Estimates, from a fitted model

Each compound, then its ML-estimated volume per atom [Å³]
Cu4Dy4Na2S9 is 19.94
C10H7F2ICsO2 is 13.44
TaN9Se is 16.56
Tb3AlFeS7 is 20.5
C3AuCl3NSeO2 is 21.2
MgNb6H8 is 9.86
CuHfKN3 is 15.14
K20Ir3P16O18 [C2/m, #12] is 21.4
SnFeTl3Br7 is 31.6
EuNbNiO5 is 11.99
Eu3Cs3B2P2S14 is 25.4
Sn3Hg2S9 is 23.1
Rb0.071Na0.639CoO2 is 11.53
Ba4Sb2S is 38.2
CoClO2F2 is 13.85
Bi2Au4.7B0.3F21 is 15.72